Estimates, from a fitted model

compound | ML-estimated room-temperature thermal conductivity [W/(cm K)]
CdTiSe3 0.0090
barium silver tin sulfide Ba2Ag2Sn3S7 0.0052
NdHo3S6 (P21/m) 0.0154
La0.3Sr0.7B6 0.243
HfIrSb 0.075
Zr5FeSb3 (P63/mcm) 0.060
cubic Ag3NbTe3.94O0.06 (No. 215) 0.0100
strontium tantalum fluoride SrTaF7 0.0147
Na6Hg3P4Se16 0.0060
Sc2Cd3Si3O12 0.0344
Cs9SbTe6 0.00418
Yb-Au-Al compound YbAu5Al 0.237
CuPI2O 0.0108
cesium selenide Cs2Se2 0.0069
CdH2 0.0370
Ho2Se2Te 0.0205